Estimated by a model fitted to DFT

When Mg-vacancy-assisted migration of Mg-site Sb in rock-salt magnesium oxide (+1 charge state) is calculated with ML-estimated r²SCAN, the migration barrier is 3.48 eV.

We ran estimated HSE on a C interstitial next to a F interstitial in α-quartz silica and found that its Eb (neutral defects, > 0 is attractive) is 3.85 eV.

We ran ML-predicted HSE on a Mg atom occupying a Be lattice site next to a Mg atom occupying a Be lattice site in wurtzite beryllium oxide in P6_3mc, #186 (remark: shallow levels aren't counted) and found that its donor level (+1/0) above Ev is 0.65 eV.

When Sn_i diffusion in zinc-blende aluminum arsenide (+2 charge state) is calculated with ML-estimated r²SCAN, the migration barrier is 1.48 eV.

When P on Zr's site next to interstitial N in HfZrO4 in Pc (an ordered alloy) is calculated with estimated HSE, the Eb (EF at midgap, > 0 is attractive) is 1.33 eV.

When a Ga antisite on the As site next to a F interstitial in zinc-blende gallium arsenide is calculated with ML-HSE, the Eb (neutral defects, > 0 is attractive) is 1.08 eV.

When a Sb atom occupying a Zn lattice site next to a Sb atom occupying a Zn lattice site in zinc-blende ZnTe is calculated with ML-estimated HSE, the Eb ((Sb_Zn-Sb_Zn)^{0} from Sb_Zn^{0} + Sb_Zn^{0}, > 0 is attractive) is 0.44 eV.

We ran estimated r²SCAN on La_i diffusion in rhombohedral lithium tantalate (+3 charge state) and found that its migration barrier is 2.48 eV.

We ran surrogate HSE on a Nb atom occupying a B lattice site next to an O atom occupying a N lattice site in h-boron nitride in P6_3/mmc, #194 and found that its Eb ((Nb_B-O_N)^{+2} from Nb_B^{+1} + O_N^{+1}, > 0 is attractive) is -0.08 eV.

When Sr on Ga's site next to interstitial Cl in beta-Ga2O3 in C2/m is calculated with ML-estimated HSE, the Eb (Fermi level at the host's own trapped hole's level, > 0 is attractive) is 0.45 eV.

We ran ML-HSE on a La atom occupying a Ce lattice site next to a Zr atom occupying a Ce lattice site in ceria (CeO2) in Fm-3m, #225 and found that its Eb (neutral defects, > 0 is attractive) is 0.56 eV.

When a Si atom occupying a Ga lattice site next to a Co interstitial in InGaZnO4 (IGZO) in P2/m, #10 (an ordered alloy) is calculated with ML-predicted HSE, the Eb ((Si_Ga-Co_i)^{+3} from Si_Ga^{+1} + Co_i^{+2}, > 0 is attractive) is -0.71 eV.

When Ba on Al's site next to F on O's site in α-Al2O3 in R-3c is calculated with surrogate HSE (remark: shallow levels aren't counted), the triple acceptor level (-2/-3) above Ev is 8.09 eV.

We ran ML-estimated HSE on Br_i diffusion in monoclinic hafnium oxide (+3 charge state) and found that its migration barrier is 2.49 eV.

When a C atom occupying a Ga lattice site next to a F interstitial in wurtzite gallium nitride in P6_3mc, #186 is calculated with ML-predicted HSE, the Eb (neutral defects, > 0 is attractive) is 4.01 eV.

When a Ti atom occupying a Sc lattice site next to a Cu interstitial in cubic scandium oxide is calculated with ML-estimated HSE (remark: shallow levels aren't counted), the acceptor level (0/-1) above Ev is 5.37 eV.

We ran ML-estimated r²SCAN on Sn migration by the vacancy mechanism in CaF2 in Fm-3m (fluorite-type, on Ca's site, paired with a vacancy of Ca, charge 0) and found that its migration barrier is 2.43 eV.

When a Br atom occupying an As lattice site next to a C atom occupying an As lattice site in cubic boron arsenide is calculated with ML-predicted HSE, the Eb ((Br_As-C_As)^{+1} from Br_As^{+2} + C_As^{-1}, > 0 is attractive) is 1.03 eV.

We ran ML-predicted HSE on Hf on a lattice site next to a H interstitial in C (carbon) in Fd-3m, #227 (remark: shallow levels aren't counted) and found that its acceptor level (0/-1) above Ev is 3.67 eV.

We ran ML-HSE on a Ge atom occupying a Si lattice site next to a Ge atom occupying a Si lattice site in beta-silicon carbide and found that its Eb (EF at the CBM, > 0 is attractive) is -0.06 eV.

We ran ML-predicted HSE on Be on Cd's site next to I on Te's site in zinc-blende CdTe in F-43m and found that its Eb (EF at the CBM, > 0 is attractive) is 0.01 eV.

When a C atom occupying a S lattice site next to a Cu interstitial in 2H-molybdenum disulfide in P6_3/mmc, #194 is calculated with surrogate HSE, the Eb (neutral defects, > 0 is attractive) is 1.83 eV.

When F on O's site next to Ga on O's site in cubic Y2O3 in Ia-3 is calculated with estimated HSE, the Eb ((F_O-Ga_O)^{+4} from F_O^{+1} + Ga_O^{+3}, > 0 is attractive) is -0.43 eV.

When a Ti atom occupying an In lattice site next to a Fe interstitial in bixbyite indium oxide is calculated with estimated HSE (remark: shallow levels aren't counted), the triple donor level (+3/+2) above Ev is 1.67 eV.

We ran ML-HSE on a C atom occupying an O lattice site next to a Fe interstitial in wurtzite zinc oxide in P6_3mc, #186 and found that its Eb (EF at the CBM, > 0 is attractive) is 1.56 eV.

When Zr migration by the interstitial mechanism in SiGe in F-43m (ordered zinc-blende, charge +2) is calculated with ML-r²SCAN, the migration barrier is 1.92 eV.

We ran ML-HSE on Te on N's site next to interstitial Na in β-Si3N4 in P63/m (remark: shallow levels aren't counted) and found that its transition level (0/-2) above Ev is 5.44 eV.

When a Sc atom occupying a Zr lattice site next to a Te atom occupying an O lattice site in m-zirconia is calculated with ML-estimated HSE, the Eb (neutral defects, > 0 is attractive) is 1.93 eV.

We ran ML-predicted HSE on a Si atom occupying an Al lattice site next to a Te atom occupying a N lattice site in wurtzite aluminum nitride in P6_3mc, #186 (remark: shallow levels aren't counted) and found that its double donor level (+2/+1) above Ev is 4.25 eV.

When Sn_i diffusion in garnet YAG (neutral) is calculated with estimated r²SCAN, the migration barrier is 0.61 eV.

When a B atom occupying an In lattice site next to a Ni atom occupying an In lattice site in ZB indium phosphide is calculated with ML-HSE, the Eb (neutral defects, > 0 is attractive) is 0.03 eV.

When Ag on a lattice site next to a Fe interstitial in silicon-I is calculated with ML-predicted HSE (remark: shallow levels aren't counted), the donor level (+1/0) above Ev is 0.53 eV.